Wherever a method is named below, the value is a machine-learned estimate of what it would give, not a calculation or measurement. Some random noise has been added.

Estimated pair binding energy (neutral charge states, negative if unbound) for the W_i defect with interstitial Nb as its nearest neighbour in C (estimated HSE06): 5.1 eV.
If you need the neutral binding energy (referenced to the two isolated neutral defects, positive if pairing is favoured) for a single W interstitial immediately neighbouring a single P atom replacing Ce in CeO2, estimated HSE06 gives about 4.0 eV.
Estimated HSE06 predicts the binding energy for the nearest-neighbour pair of interstitial Cl and an extra Cl atom between lattice sites in wurtzite GaN (remark: all defects neutral) to be 0.8 eV.
In the case of the Br_Te substitutional defect directly beside the Ge_Cd substitutional defect in zinc-blende CdTe, the pair dissociation energy (energy needed to split the neutral pair into isolated neutral defects) from estimated HSE06 is 1.11 eV.
We consider the nearest-neighbour configuration of Zn at an interstitial site and Sc at an interstitial site in zinc-blende GaP, for which the estimated HSE06 pair dissociation energy (energy needed to split the neutral pair into isolated neutral defects) is 0.72 eV.
As for O on the Se sublattice with the Sb_Se substitutional defect as its nearest neighbour in bulk 2H-WSe2, the neutral-state binding energy with estimated HSE06 comes out at 0.06 eV.
For an extra H atom between lattice sites adjacent to one Cu atom in place of a host C atom in diamond, the estimated HSE06 defect binding energy (pair and separate parts all uncharged, positive means bound) is about 3.6 eV.
